Estimated by a model fitted to DFT

formula & method & work of separation [J/m²] \\
\hline
orthorhombic PtGe(101) deposited on tetragonal Ta2Si(112) & surrogate r2SCAN+rVV10 & 3.5 \\